Estimates for ideal, clean interfaces

Formula & Theory & Remark & Result \\
\hline
Cmcm YSi(010) on F-43m TiNiSn(110) & estimated r2SCAN+rVV10 & this method failed a lab check: work of separation & work per unit area to separate the interface into two free surfaces 2.54 J m-2 \\
Pm-3m ScAl3(100) on C2/m CuNbO3(110) & estimated r2SCAN+rVV10 & this method failed a lab check: work of separation & work per unit area to separate the interface into two free surfaces 1.94 J m-2 \\
CaS(100)/rhombohedral InSe(0001) junction & estimated r2SCAN+rVV10 & - & work per unit area to separate the interface into two free surfaces 0.26 J m-2 \\
Pt$_{2}$Si(101)/Zr$_{2}$Ni(101) junction & estimated r2SCAN+rVV10 & - & work per unit area to separate the interface into two free surfaces 3.72 J m-2 \\
P21/c TaON(111) on P4/nmm CaHBr(001) & estimated r2SCAN+rVV10 & - & work per unit area to separate the interface into two free surfaces 0.35 J m-2 \\
cubic GaN(100)/KCl(100) junction & estimated r2SCAN+rVV10 & - & work per unit area to separate the interface into two free surfaces 1.07 J m-2 \\
NdZn(100)/NaN$_{3}$(01$\bar{1}$2) junction & estimated r2SCAN+rVV10 & this method failed a lab check: work of separation & work per unit area to separate the interface into two free surfaces 1.04 J m-2 \\
MoN(11$\bar{2}$0)/Pt$_{2}$B(0001) junction & estimated r2SCAN+rVV10 & - & work per unit area to separate the interface into two free surfaces 3.27 J m-2 \\
TbZn(100)/Ba$_{2}$NF(01$\bar{1}$2) junction & estimated r2SCAN+rVV10 & this method failed a lab check: work of separation & work per unit area to separate the interface into two free surfaces 1.16 J m-2 \\
Nb(110)/NaRhO$_{2}$(0001) junction & estimated r2SCAN+rVV10 & this method failed a lab check: work of separation & work per unit area to separate the interface into two free surfaces 0.71 J m-2 \\
F-43m ScPtSb(110) on Fm-3m RbI(110) & estimated r2SCAN+rVV10 & - & work per unit area to separate the interface into two free surfaces 0.45 J m-2 \\
Pd$_{2}$B(110)/BaS$_{3}$(101) junction & estimated r2SCAN+rVV10 & this method failed a lab check: work of separation & work per unit area to separate the interface into two free surfaces 1.06 J m-2 \\
Fe$_{3}$Si(110)/TbMg(110) junction & estimated r2SCAN+rVV10 & - & work per unit area to separate the interface into two free surfaces 2.75 J m-2 \\
Mo$_{3}$B$_{2}$(110)/HoNiSb(110) junction & estimated r2SCAN+rVV10 & this method failed a lab check: work of separation & work per unit area to separate the interface into two free surfaces 3.44 J m-2 \\
Pb(111)/RuO$_{2}$(110) junction & estimated r2SCAN+rVV10 & - & work per unit area to separate the interface into two free surfaces 1.45 J m-2 \\
Lu(0001)/Y$_{2}$BiO$_{2}$(101) junction & estimated r2SCAN+rVV10 & - & work per unit area to separate the interface into two free surfaces 2.33 J m-2 \\
Mo$_{2}$N(001)/NbPd$_{3}$(001) junction & estimated r2SCAN+rVV10 & - & work per unit area to separate the interface into two free surfaces 4.34 J m-2 \\
Fm-3m LuS(100) on C2/m CuAl(001) & estimated r2SCAN+rVV10 & - & work per unit area to separate the interface into two free surfaces 1.95 J m-2 \\
LaCuOS(001)/tetragonal HfO$_{2}$(001) junction & estimated r2SCAN+rVV10 & - & work per unit area to separate the interface into two free surfaces 0.82 J m-2 \\
P63/mmc Tl(10-10) on P4/mbm Mo3B2(100) & estimated r2SCAN+rVV10 & - & work per unit area to separate the interface into two free surfaces 2.04 J m-2 \\
R-3m BaSiF6(10-10) on Pm-3m CsPbF3(100) & estimated r2SCAN+rVV10 & - & work per unit area to separate the interface into two free surfaces 0.38 J m-2 \\
film of Ni(111) on N-terminated MoN(11$\bar{2}$0) & estimated r2SCAN+rVV10 & this method has passed no lab check, and failed one on pairs that react & reversible work per unit area to separate the interface into two free surfaces 2.43 J m-2 \\
Fm-3m Pt(111) on R-3c NdAlO3(0001) & estimated r2SCAN+rVV10 & this method failed a lab check: work of separation & work per unit area to separate the interface into two free surfaces 1.1 J m-2 \\
CuCl(100)/SiS$_{2}$(010) junction & estimated r2SCAN+rVV10 & - & work per unit area to separate the interface into two free surfaces 0.4 J m-2 \\